Estimates, from a fitted model

For each compound: ML-estimated E_g [electron volts]; ML-estimated low-frequency dielectric constant; ML-estimated coefficient of thermal expansion [ppm/K]
K<sub>2</sub>CdNd(SH)S<sub>3</sub>: 2.9, 11.7, 19.6
K<sub>3</sub>CuPCO<sub>7</sub>: 3.1, 6.0, 20.7
KB5CaO9: 4.9, 5.8, 16.6
PbP0.3Sb1.7Te4: 0.35, 261, 19.1
K<sub>3</sub>Li<sub>3.96</sub>Cs<sub>0.04</sub>B<sub>7</sub>O<sub>14</sub>: 6.6, 6.0, 21.1
KNa3Gd2Te5: 1.9, 12.8, 21.1
FeCrPO6: 1.8, 12.4, 6.3
Cd<sub>3</sub>Te<sub>0.9</sub>O<sub>0.1</sub>S<sub>2</sub>: 1.7, 10.0, 4.4
Ga<sub>3</sub>SbAs<sub>2</sub> (space group F-43m, cubic): 0.9, 14.4, 6.4
Fe<sub>0.17</sub>Zr<sub>0.95</sub>Pt<sub>0.05</sub>Se<sub>2</sub>: 0.50, 23.3, 11.9
Cs<sub>2</sub>Bi<sub>0.1</sub>S<sub>10</sub>Sn<sub>3</sub>Sb<sub>1.9</sub>: 2.2, 22.1, 17.1
WO<sub>0.1</sub>S<sub>1.9</sub> (space group R3m, rhombohedral): 2.1, 11.5, 7.5
Ag2CdGeS0.8Se3.2 (space group Pmn21): 1.6, 10.5, 6.7
K<sub>5</sub>Li<sub>6</sub>(BO<sub>2</sub>)<sub>11</sub>: 6.6, 6.0, 21.1
LiCdAs: 0.60, 17.2, 17.9
HgPt<sub>2</sub>S<sub>3</sub> (space group P-3m1, trigonal): 1.2, 17.9, 9.8
Ca2Y3Zn3Ag3Te11: 1.1, 15.4, 13.8
Ba<sub>3</sub>NdYS<sub>6</sub>: 2.7, 17.3, 12.7
Bi(CrTe<sub>2</sub>)<sub>3</sub>: 0.08, 25.7, 12.3
Ba<sub>2</sub>TaRhO<sub>6</sub>: 2.2, 21.7, 7.9
ScBr<sub>0.96</sub>F<sub>0.04</sub>O: 4.8, 10.0, 13.4
Rb<sub>3</sub>Er<sub>3</sub>As<sub>4</sub>S<sub>16</sub>: 2.3, 10.7, 20.0
Cs3Sr2B9Se17: 2.6, 7.7, 20.9
La<sub>4</sub>PFO<sub>7.2</sub>S<sub>0.8</sub>: 4.0, 15.1, 11.3
NaSmAs<sub>4</sub>O<sub>12</sub>: 4.5, 8.9, 9.5
LiSmS<sub>3</sub>: 2.1, 17.4, 16.0
CsGeTlS<sub>3.92</sub>Te<sub>0.08</sub>: 2.4, 10.7, 22.5
Cd<sub>2.63</sub>In<sub>0.37</sub>As<sub>2</sub>: 0.35, 24.1, 15.0
AlAs<sub>0.93</sub>P<sub>0.07</sub>: 2.2, 10.2, 4.5
TbNiSeO: 0.9, 19.4, 13.5
Zn0.4Hg0.6Ag2S2: 1.4, 14.8, 15.5
Si4BRu: 0.79, 26.0, 8.1